Estimates, from a fitted model

Columns: ML-estimated thermal conductivity κ [W/(m K)]; ML-estimated compression modulus [GPa]; ML-estimated Debye temperature [kelvin]; ML-estimated formation enthalpy [eV atom⁻¹]
RbSn2Cl5 is 0.57 17 170 -1.41
CdIr2Se4 is 4.0 100 210 -0.46
Er3In5Te12 is 0.66 31 170 -0.80
SrZn3Si4O12 is 2.1 100 490 -2.83
Ba3Hf2S7 (space group P42/mnm) is 1.0 68 270 -2.14
Ca4As2S is 1.8 50 340 -1.60
CoPSe3 is 5.2 34 200 -0.31
Sr2CaBi2 is 1.2 31 180 -1.01
Y2ZrSe5 is 1.3 73 270 -1.90
BeAl1.97Cr0.03O4 is 27 240 1000 -3.41
TmTaO4 (thulium tantalate) is 2.9 170 400 -3.57
SiAg2CO5 is 1.0 61 280 -1.57
ordered Sr2.5Ca0.5FeO4F is 2.8 110 410 -3.00
TlO is 2.0 59 160 -0.78
Zn0.94Be0.06Se is 6.9 67 280 -0.86
CuWO2 is 6.4 180 320 -1.31
AgSbO2 is 1.3 42 210 -0.99
SrFBaSbS3 is 0.78 35 230 -2.06
Li0.95AlAg0.05Se2 (space group Pna21) is 3.0 43 280 -1.26
Zr0.6Cd0.4O2 is 3.9 170 440 -2.77
Zr0.35Ti0.65CoSb is 14 130 400 -0.70
Sc4Hg3Te9 is 0.9 35 160 -0.92
Na10Sm3Br19 is 0.65 16 160 -1.97
Al2Si2O7 is 10 160 810 -3.27